These calculated values have been blurred a little, so none is exact.

Approximate r²SCAN grain boundary segregation energy per defect for the (510) Σ13 coincidence-site-lattice boundary of molybdenum with an interstitial sulfur atom in hole 1: -2.96 eV.
The value we adopt for the approximate r2SCAN (VASP, on a learned potential's structure, cutoff ev: 450, mesh ang: 32, semicore: True) grain boundary segregation energy per defect of a (10-14) grain boundary in Ru, second form, with S in hole 3 is -2.6 eV.
In the approximate r2SCAN (VASP, on a learned potential's structure, coarse mesh) description of a (10-13) grain boundary in Ru, second form, with S for its roomy atom and S for its tight atom, the grain boundary segregation energy per defect is about -1.70 eV.
The short answer is that the approximate r²SCAN grain boundary segregation energy per defect for a (10-11) Ru GB with O solute occupying the substitutional site with less free volume is about -1.2 eV.
Question: For a Σ5 (100) twist boundary in copper with the tight-site atom removed, what is the grain boundary segregation energy per defect in approximate LDA (VASP, on a learned potential's structure)? Answer: about -0.16 eV.
For a Σ3(112) grain boundary in Mo with its roomy atom taken out, in a 2-fold cell, the approximate r2SCAN (VASP, on a learned potential's structure, coarse mesh) grain boundary segregation energy per defect is about -0.74 eV.
Approximate r2SCAN (VASP, on a learned potential's structure, cutoff ev: 450, mesh ang: 32, semicore: True) puts the grain boundary segregation energy per defect for a Σ5(310) GB in Rh with interstitial B at site 1 at -1.02 eV.
The approximate r2SCAN (Ansatz, on a learned potential's structure, grain ang: 18, mesh ang: 45, relaxed ang: 11) number for the grain boundary segregation energy per defect of the W Σ9(114) GB with interstitial B at site 1 is about -3.87 eV.
Within approximate r2SCAN (VASP, on a learned potential's structure, cutoff ev: 450, mesh ang: 32, semicore: True), the grain boundary segregation energy per defect for a Σ5(310) GB in Rh with interstitial B at site 1 comes to -1.18 eV.
Based on approximate r²SCAN, the grain boundary segregation energy per defect for the O-doped Σ3(112) Mo grain boundary (2-fold supercell, one O in interstice 2, one substituting for Mo at the compact site) is estimated at -1.6 eV.
